Machine-learning estimates, not calculations

When a film of α-W (111) on Bi (0001) is calculated with ML-r2SCAN+rVV10, the work of separation is 2.2 J/m².
When a film of PrH₂ (110) on CrB (010) is calculated with ML-r2SCAN+rVV10, the work of separation is 2.83 J/m².
When a film of NbP (103) on BaB₂Se₆ (001) is calculated with ML-r2SCAN+rVV10 (remark: this method failed a lab check: work of separation), the work of separation is 0.4 J/m².
We ran ML-r2SCAN+rVV10 on a film of Ni₃Si (111) on In₆WO₁₂ (0001) (remark: this method failed a lab check: work of separation) and found that its work of separation is 1.3 J/m².